crystal  space group  method  result
HgU2O6  P321  ML-r2SCAN  maximum local magnetic moment 0.80 μB
Dy₂Mg(SO₄)₂(TeO₃)₂(010)  P1̄  ML-r2SCAN  average surface stress (f_xx + f_yy)/2 (positive in tension) 0.46 N/m
LaPd₃  Cm  ML-r2SCAN  product of resistivity and mean free path 28.3 ×10⁻¹⁶ Ω m²
Na₃Tl₃PdO₈  R3̄m  ML-r2SCAN+SOC  coefficient α of the linear-in-k spin splitting in the conduction band 0.0000 eV Å
Mg₆Ge₅N₂  Pmmn  ML-r2SCAN  minimum unscreened plasma frequency 0.58 eV
MoMn₂GaC  P4/mmm  ML-r2SCAN  product of resistivity and mean free path 19.4 ×10⁻¹⁶ Ω m²
MgRhAu₂  P4/mmm  ML-r2SCAN  unscreened plasma energy of the conduction electrons 5.41 eV
Ni4GeAs  Pnma  ML-r2SCAN  R(633 nm) 56.5 %